Estimated by a model fitted to DFT

estimated HSE06 run on monoclinic HfO₂, B-As pair (B_Hf–As_Hf) finished: E_bind for neutral defects (positive if bound) = 3.38 eV
ML-HSE06 run on β-Si₃N₄ [No. 176], Be-Be pair (Beᵢ–Be_Si) finished: E_bind for neutral defects (positive if bound) = 8.72 eV
ML-estimated r2SCAN run on zincblende GaSb [No. 216], migration of the Ni_Ga–V_Ga pair, 2- charge state finished: migration barrier = 1.75 eV
ML-estimated HSE06 run on α-Al₂O₃ [No. 167], Sc-F pair (Sc_Al–F_O) finished: E_bind for Fermi energy at the conduction band edge (positive if bound) = 2.08 eV
ML-predicted HSE06 run on α-quartz GeO₂, N-Ca pair (Nᵢ–Ca_Ge) (remark: shallow levels aren't counted) finished: charge-state transition level (-/2-) under the CBM = 0.74 eV
ML-predicted r2SCAN run on zincblende ZnSe [No. 216], migration of the P interstitial, 1- charge state finished: migration barrier = 0.83 eV
ML-estimated HSE06 run on 3C-SiC, Be-B pair (Be_Si–B_C) finished: E_bind for (B_C-Be_Si)[2+] from B_C[+] + Be_Si[0] + h⁺ (positive if bound) = 2.46 eV
ML-estimated HSE06 run on ZB GaAs, Cl-W pair (Clᵢ–W_Ga) finished: E_bind for (W_Ga-Clᵢ)[+] from W_Ga[+] + Clᵢ[0] (positive if bound) = 0.96 eV
ML-estimated HSE06 run on wurtzite GaN [P63mc], Sr on Ga's site next to interstitial Li finished: E_bind for Fermi energy at the conduction band edge (positive if bound) = 0.66 eV
ML-predicted HSE06 run on zincblende GaP [No. 216], Li-vacancy pair (Liᵢ–V_Ga) (remark: shallow levels aren't counted) finished: charge-state transition level (0/-) referenced to the VBM = 0.31 eV
surrogate HSE06 run on monoclinic ZrO₂ [No. 14], Ta-Sb pair (Ta_Zr–Sb_Zr) (remark: shallow levels aren't counted) finished: charge-state transition level (0/-) referenced to the VBM = 4.74 eV
ML-estimated HSE06 run on MgO [No. 225], C-In pair (Cᵢ–In_Mg) finished: E_bind for neutral defects (positive if bound) = 2.18 eV
estimated HSE06 run on InGaZnO₄ [No. 10], Na-Ca pair (Naᵢ–Ca_Ga), alloy with ordered site occupancy finished: E_bind for (Ca_Ga-Naᵢ)[+] from Ca_Ga[0] + Naᵢ[+] (positive if bound) = 0.22 eV
estimated HSE06 run on h-BN, Ti-C pair (Ti_B–C_N) (remark: shallow levels aren't counted) finished: charge-state transition level (0/-) referenced to the VBM = 4.53 eV
ML-predicted HSE06 run on cubic CaF₂, Hf-Hf pair (Hf_Ca–Hf_Ca) (remark: shallow levels aren't counted) finished: charge-state transition level (+/0) referenced to the VBM = 8.1 eV
surrogate HSE06 run on zincite (ZnO), Li-Be pair (Liᵢ–Be_Zn) finished: E_bind for (Be_Zn-Liᵢ)[+] from Be_Zn[0] + Liᵢ[+] (positive if bound) = 0.21 eV